Machine-learning estimates, not calculations

At the ML-HSE level, a W-on-Zr substitution neighboring a F-on-O substitution in monoclinic zirconium oxide (#14) shows an association energy ((F_{O}–W_{Zr})^2+ from F_{O}^+ + W_{Zr}^+, isolated defects minus complex) of -0.2 eV.